Q: What does ML-r²SCAN+rVV10 give for TlSbF6 (11-20) (space group R-3m, no. 166)?
A: The E_vac − E_VBM is 9.08 eV.

Task: estimate the ML-DFT-r2SCAN result for CrAu2 (101) (space group Immm, no. 71).
Answer: surface energy per unit area 1.24 J m-2

Task: estimate the ML-r²SCAN with HSE06's shift result for glassy Ga-Al-O (cation ratio Ga:Al = 73:27) (remark: a learned potential made the glass; this method failed a lab check).
Answer: estimated Tauc optical gap 3.66 eV

Task: estimate the ML-DFT-PBEsol result for Ni2HfAl (space group P6_3/mmc, no. 194).
Answer: bulk modulus K 172 GPa